{"formula": "hexagonal Y2Mg2PdPt4Au3", "sg": "P6/mmm", "xc": "ML-DFT-r2SCAN", "formation enthalpy [eV per atom]": -0.84}
{"formula": "Al7GaFe7BO24", "sg": "I4mm", "xc": "ML-r2SCAN+U", "formation enthalpy [eV per atom]": -2.49}
{"formula": "hexagonal MgTiPt2Sb2", "sg": "P63mc", "xc": "ML-r2SCAN+rVV10", "formation enthalpy [eV per atom]": -0.78}
{"formula": "tetragonal Mg3PdAu2", "sg": "P4/mmm", "xc": "ML-DFT-r2SCAN", "formation enthalpy [eV per atom]": -0.64}
{"formula": "Sr2MnWN4", "sg": "Pmmn", "xc": "ML-DFT-r2SCAN", "formation enthalpy [eV per atom]": -0.98}
{"formula": "monoclinic AgCrZrS4", "sg": "P2/m", "xc": "ML-r2SCAN+rVV10", "formation enthalpy [eV per atom]": -1.16}
{"formula": "orthorhombic Zr4In3Ge", "sg": "Imm2", "xc": "ML-DFT-r2SCAN", "formation enthalpy [eV per atom]": -0.47}
{"formula": "orthorhombic Zn(NH3)2Cl2", "sg": "Imma", "xc": "ML-r2SCAN+rVV10", "formation enthalpy [eV per atom]": -0.73}
{"formula": "HfV5B8", "sg": "P-4m2", "xc": "ML-DFT-r2SCAN", "formation enthalpy [eV per atom]": -0.86}
{"formula": "BaGd2S2F4", "sg": "I4/mmm", "xc": "ML-DFT-r2SCAN", "formation enthalpy [eV per atom]": -3.60}
{"formula": "orthorhombic CaScSn", "sg": "Pnma", "xc": "ML-DFT-r2SCAN", "formation enthalpy [eV per atom]": -0.66}
{"formula": "LaGa2", "sg": "P4332", "xc": "ML-DFT-r2SCAN", "formation enthalpy [eV per atom]": -0.76}